These calculated values have been blurred a little, so none is exact.

In the approximate r²SCAN (VASP, relaxed) description of C for Si in the film (site 2, with 3 Ti and 2 Si as neighbours) at a contact of amorphous Ti0.33Si0.67 on Si, sample 3, the ΔSBH for electrons is -0.09 eV.
If approximate HSE06 + spin-orbit coupling is used for the antimony impurity occupying silicon site 1 in plane 5, surrounded by 4 Si, at an amorphous Mo₀.₃₃Si₀.₆₇ contact on silicon (sample 2), the resulting ΔSBH for electrons is -0.96 eV.
The ΔSBH for electrons obtained with approximate r²SCAN (VASP, relaxed) for the sulfur impurity occupying silicon site 1 in plane 2, surrounded by 4 Si, at an amorphous Ti₀.₅₀Si₀.₅₀ contact on silicon (sample 14) is about 0.17 eV.
What does approximate r²SCAN (VASP, relaxed, k points: 3) give for the ΔSBH for electrons of P for Si in plane 5 (site 3, with 1 Ge and 3 Si as neighbours) at a contact of amorphous Ti0.50(Si,Ge)0.50 on Si0.5Ge0.5, wide sample 3? about -0.56 eV.
